1. BaRu2O6 [P-31m], Ba migration by the vacancy mechanism, charge: 2, path: the easiest: ML-HSE06 on a learned potential's paths migration energy 2.02 eV
2. zircon-type praseodymium vanadate, interstitial O diffusion, path: the easiest: ML-r2SCAN on a learned potential's paths migration energy 0.68 eV
3. orthorhombic BaAs2O6 [Pbam], interstitial Ba diffusion, ion charge: 2, path: the easiest: ML-HSE06 on a learned potential's paths migration energy 1.46 eV
4. K2Dy4Cu4S9 [C2/m], Dy migration by the vacancy mechanism, charge: 1, path: the easiest: ML-r2SCAN+rVV10 on a learned potential's paths migration energy 1.72 eV
5. triclinic C21H23NO5S [P1], interstitial O diffusion, path: the easiest: ML-r2SCAN on a learned potential's paths migration energy 0.79 eV
6. LaTiO3 [Pnma], O migration by the interstitial mechanism, charge: -2, path: the easiest: ML-HSE06 on a learned potential's paths migration energy 0.25 eV
7. monoclinic Sc2YLi3Se6 [C2/m], interstitial Sc diffusion, ion charge: 2, path: the easiest: ML-r2SCAN+rVV10 on a learned potential's paths migration energy 1.45 eV
8. orthorhombic Au2Gd4O9 [Pbcn], interstitial Gd diffusion, ion charge: 2, path: the easiest: ML-HSE06 on a learned potential's paths migration energy 1.41 eV
9. orthorhombic Ru2HfCeC4 [Fmm2], vacancy-mediated C self-diffusion, path: the easiest: ML-r2SCAN on a learned potential's paths migration energy 2.07 eV
10. cubic PdZn6O8 [Fm-3m], interstitial Zn diffusion, ion charge: 2, path: the easiest: ML-r2SCAN on a learned potential's paths migration energy 1.01 eV
11. trigonal BaGe4Te9 [P321], interstitial Ba diffusion, ion charge: 2, path: the easiest: ML-HSE06 on a learned potential's paths migration energy 0.74 eV
12. cubic Zn3HgTe4 [P-43m], interstitial Hg diffusion, ion charge: 2, path: the easiest: ML-HSE06 on a learned potential's paths migration energy 0.52 eV
13. monoclinic CdBiSc2O8 [C2/m], interstitial Cd diffusion, ion charge: 2, path: the easiest: ML-r2SCAN on a learned potential's paths migration energy 0.54 eV
14. trigonal Nb4Ra5O15 [P-3m1], vacancy-mediated O self-diffusion, ion charge: -2, path: the easiest: ML-r2SCAN on a learned potential's paths migration energy 1.07 eV
15. tetragonal Ba13B66 [P4/mmm], vacancy-mediated Ba self-diffusion, path: the easiest: ML-r2SCAN on a learned potential's paths migration energy 2.11 eV
16. Cs3Zr3InGa2Br18 [C2/c], Cs migration by the interstitial mechanism, charge: 1, path: the easiest: ML-r2SCAN+rVV10 on a learned potential's paths migration energy 0.56 eV
17. Sc2Te2S [R-3m], S migration by the vacancy mechanism, charge: -2, path: the easiest: ML-HSE06 on a learned potential's paths migration energy 1.98 eV
18. rhombohedral scandium sesquioxide (Sc2O3) [R-3c], vacancy-mediated O self-diffusion, ion charge: -2, path: the easiest: ML-r2SCAN+U on a learned potential's paths migration energy 1.07 eV
19. Li2SrS2 [P-3m1], S migration by the vacancy mechanism, charge: 1, path: the easiest: ML-HSE06 on a learned potential's paths migration energy 1.56 eV
20. Be2SiON2 [Cmc21], N migration by the vacancy mechanism, charge: 2, path: the easiest: ML-r2SCAN on a learned potential's paths migration energy 2.89 eV
21. K2Pd3SnSe6 [R-3m], Sn migration by the interstitial mechanism, charge: 1, path: the easiest: ML-HSE06 on a learned potential's paths migration energy 0.61 eV
22. tetragonal Zn3Ag [I4/mmm], vacancy-mediated Zn self-diffusion, path: the easiest: ML-r2SCAN on a learned potential's paths migration energy 0.34 eV
23. monoclinic Hf8C4N3 [C2/m], vacancy-mediated N self-diffusion, path: the easiest: ML-r2SCAN on a learned potential's paths migration energy 4.10 eV
24. rhombohedral actinium sesquisulfide (Ac2S3) [R-3c], vacancy-mediated S self-diffusion, ion charge: -2, path: the easiest: ML-r2SCAN on a learned potential's paths migration energy 0.99 eV
25. orthorhombic NiIr3Sr2 [Fmmm], vacancy-mediated Sr self-diffusion, path: the easiest: ML-r2SCAN on a learned potential's paths migration energy 1.01 eV
26. hexagonal Nb2Ra4O9 [P63/m], vacancy-mediated Ra self-diffusion, ion charge: 2, path: the easiest: ML-r2SCAN on a learned potential's paths migration energy 1.07 eV
27. trigonal CrBaSbO6 [P312], vacancy-mediated O self-diffusion, ion charge: -2, path: the easiest: ML-r2SCAN+U on a learned potential's paths migration energy 0.74 eV
28. rhombohedral dilanthanum trisulfide (La2S3) [R-3c], interstitial S diffusion, path: the easiest: ML-HSE06 on a learned potential's paths migration energy 0.83 eV
29. orthorhombic Ir2Sr3O7 [Ccce], interstitial O diffusion, path: the easiest: ML-r2SCAN on a learned potential's paths migration energy 1.24 eV
30. rhombohedral Ge3Bi2Sb6 [R-3m], interstitial Sb diffusion, path: the easiest: ML-r2SCAN+rVV10 on a learned potential's paths migration energy 0.42 eV
31. orthorhombic BT2 (BaTi2O5) [Pnma], vacancy-mediated Ba self-diffusion, ion charge: 2, path: the easiest: ML-r2SCAN on a learned potential's paths migration energy 1.97 eV
32. PrTaO4 [P-1], Pr migration by the vacancy mechanism, charge: 2, path: the easiest: ML-HSE06 on a learned potential's paths migration energy 2.64 eV